ML estimates for possibly hypothetical materials (not simulated directly).

When a-Al0.43Si0.37Y0.2O1.69 is calculated with ML-HSE06 hybrid DFT (remark: a learned potential made the glass), the estimated band gap including tail states is 5.63 eV.
We ran ML-r2SCAN meta-GGA on orthorhombic NiMg4Sb in Cmce and found that its shear elastic modulus is 24.7 GPa.